Please note that all values here are machine-learned estimates of the indicated method's results, not actual calculations or measurements. Some random noise has been added.

With the ML-predicted r2SCAN+rVV10 functional, the relaxed work of separation for the Cu(111)/HfN(001) interface with an amount of B equivalent to 0.44 ML (remark: this method has passed no lab check, and failed one on pairs that react) works out to 3.97 J m-2.
Estimated binding energy (neutral pair from neutral constituents, energy released on pairing) for a Sr–vacancy defect pair (Sr(Sn)–V(Sn)) in tetragonal SnO (ML-predicted HSE06 hybrid DFT): 0.4 eV.
Modelling a defect pair of an As-for-Se substitution and a Sc-for-W substitution in 2H-WSe2 (P63/mmc) with ML-predicted HSE06 hybrid DFT, one finds that the E_bind (neutral defects, positive if bound) is about 0.4 eV.
Within the ML-predicted r2SCAN meta-GGA approximation, the segregation energy (best interface site versus semiconductor bulk, negative values favour pile-up) for substitutional Mg at the interface of Si(110) with an overlayer of YAu (relaxed from COD 1510318) (remark: an idealized interface) takes the value -3.2 eV.
With exchange and correlation described by ML-predicted r2SCAN meta-GGA, the dopant segregation energy (best interface site relative to the semiconductor interior, negative if the interface is preferred) for Sb at a site normally held by Si at an interface site in the NiGe/Si(110) stack (remark: an idealized interface) is -0.9 eV.
For a system consisting of Co(0001) deposited over 2/3 ML of Cr on baddeleyite-structured ZrO₂(1̄11) (remark: not checked against measurements), the ML-predicted r2SCAN meta-GGA interfacial work of separation (both surfaces relaxed, impurity retained by the one that binds it more strongly) is 2.2 J m-2.
With exchange and correlation described by ML-predicted HSE06 hybrid DFT, the binding energy (neutral defects, positive means attraction) for Sr on In's site next to interstitial O in zinc-blende InP (F-43m) is 0.8 eV.
Checked the ML-predicted HSE06 hybrid DFT pair binding energy (neutral pair from neutral constituents, positive means attraction) for the S_i–Re_Al pair in rhombohedral lanthanum aluminum oxide and got about 1.83 eV.
Density functional theory with ML-predicted HSE06 hybrid DFT puts the binding energy (positive if they attract) (between neutral defects) for a F interstitial defect paired with a Se-on-Si substitution (Fᵢ–Se_Si) in zinc-blende Si₀.₅Ge₀.₅ (ordered alloy) at 1.78 eV.
Question: For interstitial Ta at the plane of contact between Gd₃Si₅ and Ge(111) (remark: an idealized interface), what is the interface segregation energy (lowest-energy interface site minus semiconductor bulk site) in ML-predicted r2SCAN meta-GGA? Answer: -3.6 eV.
In ML-predicted HSE06 hybrid DFT, the interstitial detachment energy (cost of moving the added interstitial far from the cluster, all species neutral) associated with the vacancy-centred Te4V cluster in silicon-I with a single Sc interstitial attached is 0.16 eV.
Going by ML-predicted HSE06 hybrid DFT, the binding energy (positive if they attract) (between neutral defects) for Hf on Ge's site next to interstitial vanadium in diamond-cubic Ge (Fd-3m) should be about 1.2 eV.
The ML-predicted r2SCAN meta-GGA value of the segregation energy (energy change on moving the dopant from inside the semiconductor to its most stable interface site) for the C-on-Ge substitution at the boundary between Ge(111) and a film of Al (remark: an idealized interface) is -1.68 eV.
Modelling Re on Si's site next to interstitial vanadium in diamond cubic Si (Fd-3m) with ML-predicted HSE06 hybrid DFT, one finds that the complex binding energy (neutral pair from neutral constituents, positive means attraction) is about 2.0 eV.
